Predictions of a model fitted to DFT for known or invented materials (not simulated directly).

Within ML-r2SCAN+rVV10, NaPbAs (space group P6₃mc) is found to have a hole mass of 0.38 m_e. CuFeVS₃ (space group Pca2₁) was studied in ML-DFT (r2SCAN), where its hole mass equals 3.6 m_e. Within ML-DFT (r2SCAN), RbBaF₃ (space group Pm3̄m) is found to have a hole mass of 2.50 m_e. TlIn2PaCl8 (space group P2/m) was studied in ML-r2SCAN+rVV10, where its hole mass equals 1.58 m_e. Rb₂LiSrCl₅ (space group Cmc2₁) was studied in ML-r2SCAN+rVV10, where its hole mass equals 6.5 m_e. Pb₂YSO₆ (space group R3̄) was studied in ML-r2SCAN+U, where its hole mass equals 2.14 m_e. Na₂NpGeO₆ (space group P4₂/m) was studied in ML-DFT (r2SCAN), where its hole mass equals 36 m_e. Within ML-DFT (r2SCAN), K₂AlAg₅Sb₄O₈F₁₂ (space group C2/c) is found to have a hole mass of 8.8 m_e. Within ML-DFT (r2SCAN), FrTl2F7 (space group Cmmm) is found to have a hole mass of 4.4 m_e. Within ML-r2SCAN+rVV10, Tl5InO4 (space group C2/m) is found to have a hole mass of 0.70 m_e. Mg₄MnFe₃Si₁₀O₃₀ (space group P1) was studied in ML-r2SCAN+U, where its hole mass equals 25.1 m_e. Within ML-DFT (r2SCAN), Na₂PAlO₅ (space group P2₁/c) is found to have a hole mass of 11.9 m_e. Pb₂NiF₆ (space group P3̄m1) was studied in ML-r2SCAN+U, where its hole mass equals 5.6 m_e. Ga₂Mo₃O₁₂ (gallium molybdate) (space group Pbcn) was studied in ML-DFT (r2SCAN), where its hole mass equals 6.8 m_e. Pb₃Ga₃Ge₂SbO₁₄ (space group P321) was studied in ML-DFT (r2SCAN), where its hole mass equals 2.12 m_e. Within ML-r2SCAN, averaged at 300 K, over all directions, La₂YCu₉O₁₈ (space group P6₃mc) is found to have a mean hole mass of 6.7 mₑ.